ML α-In₂Se₃ (tetrahedral indium down)/antimony(0001); ML-r²SCAN+rVV10; unrelaxed separation energy per unit area 0.22 J/m^2
monolayer GeSe on AuIn2(111); ML-r²SCAN+rVV10; unrelaxed separation energy per unit area 0.65 J/m^2
ML tin diselenide/ruthenium aluminide (110); ML-r²SCAN+rVV10; unrelaxed separation energy per unit area 4.93 J/m^2
ML molybdenum disulfide/nickel(111); ML-r²SCAN+rVV10; unrelaxed separation energy per unit area 1.46 J/m^2